melt-quenched amorphous Si0.54Sr0.34Al0.12O1.011N0.393
functional: ML-HSE06
remark: a learned potential made the glass
estimated energy gap including band tails: 4.18 eV

HfSi2 (Fddd, no. 70), Si diffusing interstitially, path: the easiest
functional: ML-r²SCAN on a learned potential's paths
migration barrier: 0.24 eV

silicon in hexagonal close-packed cobalt at 600 K
functional: ML-r²SCAN
grain boundary segregation free energy: -0.26 eV

trigonal GeO2 (10-11) on MgS (100)
functional: ML-r²SCAN+rVV10 with HSE06 band edges
valence band step from MgS to GeO2: -2.31 eV

Ga2AlN3 (I-4m2, no. 119), N interstitial
functional: ML-r²SCAN+rVV10 with HSE06 band edges
remark: further charges may be stable
acceptor level (0/-) above Ev: 2.74 eV

Ho2ISb (Cmcm)
functional: ML-r²SCAN
K0: 51.5 GPa

Sr2CaCdC4O12 (C2/c, no. 15)
functional: ML-r²SCAN
effective mass of electrons: 0.94 m₀

InAs (110) on SnO (001)
functional: ML-r²SCAN+rVV10 with HSE06 band edges
valence band step from SnO to InAs: -0.18 eV

Pb2Ti3O8 (C2/m), Pb migration by the vacancy mechanism, charge: 2, path: the easiest
functional: ML-r²SCAN+rVV10 on a learned potential's paths
migration barrier: 1.00 eV

MgAg2Ge5Te3Se5 (I-4)
functional: ML-r²SCAN
static dielectric constant ε0: 17.8

Y5Sn3/GaSb (110) Schottky junction
functional: ML-r²SCAN
specific interfacial energy: -0.57 J m⁻²

Y2WSi2 (Ibam, no. 72), (010)-oriented surface
functional: ML-r²SCAN+rVV10
work function: 3.00 eV